These calculated values have been blurred a little, so none is exact

With approximate HSE, we obtain for a phosphorus substitutional on germanium next to a silicon vacancy defect in zinc blende Si0.5Ge0.5 in F-43m (an ordered alloy) a binding energy (positive means attraction) for Fermi level at the conduction band minimum of 1.7 eV. With approximate HSE, we obtain for aluminum on a lattice site next to aluminum on a lattice site in diamond-cubic germanium in Fd-3m (remark: Al_Ge–Al_Ge(0) may not be converged) a binding energy (positive means attraction) for Al_{Ge}[-] + Al_{Ge}[-] + 2 h⁺ → (Al_{Ge}-Al_{Ge})[0] of -0.26 eV. With approximate HSE, we obtain for La on Hf's site next to Ti on Hf's site in HfZrO4 in Pc (an ordered alloy) a binding energy (positive means attraction) for La_{Hf}[0] + Ti_{Hf}[0] → (La_{Hf}-Ti_{Hf})[0] of 0.43 eV. With approximate HSE, we obtain for a magnesium substitutional on aluminum next to a nitrogen substitutional on oxygen in theta-aluminum oxide an E_CBM - E(0/-) of 4.24 eV. With approximate r²SCAN, we obtain for migration of the arsenic interstitial in orthorhombic disilicon dinitride oxide (singly negative) a migration barrier along [0 0 1] of 0.82 eV. Calculations on a tin substitutional on hafnium next to a strontium substitutional on hafnium in baddeleyite-type hafnia with approximate HSE yield a binding energy (positive means attraction) for Fermi level in the middle of the gap of -0.08 eV. Calculations on a magnesium substitutional on zirconium next to a niobium substitutional on zirconium in monoclinic zirconium dioxide in P21/c with approximate HSE (remark: the host may rearrange around Mg_Zr–Nb_Zr(+2); the host may rearrange around Mg_Zr–Nb_Zr(+1)) yield an E(2+/+) - E_VBM of -0.34 eV. With approximate HSE, we obtain for a magnesium substitutional on silicon next to a phosphorus substitutional on silicon in α-quartz silica in P3221 a binding energy (positive means attraction) for Mg_{Si}[-] + P_{Si}[+] → (Mg_{Si}-P_{Si})[0] of 2.09 eV. Calculations on sulfur on a lattice site next to sulfur on a lattice site in cubic diamond (carbon) with approximate HSE yield a binding energy (positive means attraction) for S_{C}[-] + S_{C}[-] → (S_{C}-S_{C})[2-] of 3.32 eV. With approximate HSE, we obtain for C on N's site next to Y on Al's site in wurtzite AlN in P63mc (remark: C_N–Y_Al(+4) may not be converged; C_N(+4) may not be converged) a binding energy (positive means attraction) for C_{N}[4+] + Y_{Al}[0] → (C_{N}-Y_{Al})[4+] of 1.29 eV. Calculations on migration of the copper interstitial in wurtzite gallium nitride (singly positive) with approximate r²SCAN yield a 2D migration barrier in the (0 0 1) plane of 0.95 eV. Calculations on a nitrogen-on-boron antisite next to a nitrogen-on-boron antisite in h-boron nitride with approximate HSE yield a binding energy (positive means attraction) for N_{B}[0] + N_{B}[0] → (N_{B}-N_{B})[0] of -0.41 eV. With approximate HSE, we obtain for platinum on a lattice site next to an interstitial fluorine atom in silicon-I a binding energy (positive means attraction) for Pt_{Si}[0] + F_{i}[-] → (Pt_{Si}-F_{i})[-] of 1.27 eV. With approximate HSE, we obtain for an oxygen substitutional on carbon next to an oxygen substitutional on carbon in 4H-silicon carbide (remark: O_C–O_C(+4) may not be converged) a binding energy (positive means attraction) for O_{C}[2+] + O_{C}[2+] → (O_{C}-O_{C})[4+] of -1.19 eV. Calculations on a chlorine substitutional on oxygen next to an iron substitutional on gallium in beta-gallium(III) oxide with approximate HSE yield an E(+/0) - E_VBM of 3.04 eV. With approximate HSE, we obtain for a silicon substitutional on germanium next to a germanium vacancy defect in alpha-quartz germania (remark: the host may rearrange around Si_Ge–v_Ge(-2); Si_Ge–v_Ge(-4) may not be converged; Si_Ge–v_Ge can rearrange into a lower defect) an E(2-/4-) - E_VBM of 4.89 eV. With approximate HSE, we obtain for an aluminum substitutional on magnesium next to a boron substitutional on magnesium in cubic MgO (magnesium oxide) in Fm-3m (remark: Al_Mg–B_Mg(-1) has rearranged away from the named sites; Al_Mg–B_Mg(-3) can rearrange into a lower defect; Al_Mg–B_Mg(-3) has rearranged away from the named sites; the host may rearrange around Al_Mg–B_Mg(-3); some electrons of Al_Mg–B_Mg(-3) may be the host's own; Al_Mg–B_Mg can rearrange into a lower defect) an E_CBM - E(-/3-) of -0.41 eV. With approximate HSE, we obtain for migration of the bromine interstitial in zinc blende gallium antimonide (singly positive) (remark: The final single points moved r2SCAN's barrier by -0.14 eV, so it depends on the k-points, or on which electronic state a run finds) a migration energy (E_m) for three-dimensional transport of 1.26 eV. Calculations on an indium substitutional on tin next to a nitrogen substitutional on oxygen in tetragonal rutile tin dioxide with approximate HSE (remark: In_Sn–N_O(+4) may not be converged; N_O(+5) can rearrange into a lower defect; N_O(+5) may not be converged; the host may rearrange around N_O(+5)) yield a binding energy (positive means attraction) for Fermi level at the valence band maximum of 2.57 eV.